A fitted model's guesses for materials that may not exist (not calculations).

As11Sb25Te45Se19 glass (at.%) by an ML model of a learned potential → mass density 5.61 g cm⁻³
Ge7Si17Te76 glass (at.%) by an ML model of a learned potential → mass density 4.85 g cm⁻³
amorphous Sr46Si34Al20 oxide by an ML model of a learned potential → mass density 3.54 g cm⁻³
(Ta2O5)0.341(SiO2)0.45(Al2O3)0.171(Y2O3)0.039 glass by an ML model of a learned potential → mass density 4.75 g cm⁻³
Ge8Si6Se24S62 glass (at.%) by an ML model of a learned potential → mass density 2.53 g cm⁻³
Ga0.6Mg0.4O1.045N0.17 glass by an ML model of a learned potential → mass density 3.79 g cm⁻³
amorphous Si54Al42Sr4 oxide by an ML model of a learned potential → mass density 2.51 g cm⁻³
Ga10Ge8As10S72 glass (at.%) by an ML model of a learned potential → mass density 2.64 g cm⁻³
amorphous As61Y39 oxynitride with 22% N by an ML model of a learned potential → mass density 4.65 g cm⁻³
Ga9Si75Se16 glass (at.%) by an ML model of a learned potential → mass density 3.78 g cm⁻³
La0.69Ge0.31O0.88N0.517 glass by an ML model of a learned potential → mass density 5.64 g cm⁻³
As20Te69Se11 glass (at.%) by an ML model of a learned potential → mass density 5.47 g cm⁻³
(Al2O3)0.48(Ta2O5)0.35(La2O3)0.17 glass by an ML model of a learned potential → mass density 5.69 g cm⁻³
(Ga2O3)0.45(La2O3)0.3(Al2O3)0.25 glass by an ML model of a learned potential → mass density 4.67 g cm⁻³
(SiO2)0.582(Y2O3)0.284(Sc2O3)0.071(Al2O3)0.064 glass by an ML model of a learned potential → mass density 3.75 g cm⁻³
(SiO2)0.964(La2O3)0.036 glass by an ML model of a learned potential → mass density 2.45 g cm⁻³
(SiO2)0.925(Y2O3)0.075 glass by an ML model of a learned potential → mass density 2.55 g cm⁻³
Si0.53Sr0.29Al0.18O1.158N0.308 glass by an ML model of a learned potential → mass density 3.25 g cm⁻³
amorphous Si69Ga18La13 oxide by an ML model of a learned potential → mass density 3.00 g cm⁻³
(TiO2)0.69(MgO)0.18(SiO2)0.13 glass by an ML model of a learned potential → mass density 3.89 g cm⁻³
Ge21As25Te13Se41 glass (at.%) by an ML model of a learned potential → mass density 4.45 g cm⁻³
Al0.54Si0.46O1.093N0.425 glass by an ML model of a learned potential → mass density 2.78 g cm⁻³
La0.43Si0.33Mg0.19Ti0.05O1.101N0.329 glass by an ML model of a learned potential → mass density 4.72 g cm⁻³
Ge29Si6Sb5Te18Se42 glass (at.%) by an ML model of a learned potential → mass density 4.56 g cm⁻³
Si0.83Al0.12Ti0.05O1.031N0.606 glass by an ML model of a learned potential → mass density 2.67 g cm⁻³
As33Sb21Se17S29 glass (at.%) by an ML model of a learned potential → mass density 4.20 g cm⁻³
amorphous As oxynitride with 23% N by an ML model of a learned potential → mass density 3.94 g cm⁻³
(SiO2)0.913(La2O3)0.087 glass by an ML model of a learned potential → mass density 2.84 g cm⁻³
amorphous Si83Sc17 oxynitride with 32% N by an ML model of a learned potential → mass density 2.74 g cm⁻³
(La2O3)0.667(Sc2O3)0.135(SiO2)0.198 glass by an ML model of a learned potential → mass density 5.49 g cm⁻³
(SiO2)0.833(TiO2)0.125(La2O3)0.026(Ta2O5)0.016 glass by an ML model of a learned potential → mass density 2.60 g cm⁻³
Ga6As24Te70 glass (at.%) by an ML model of a learned potential → mass density 5.50 g cm⁻³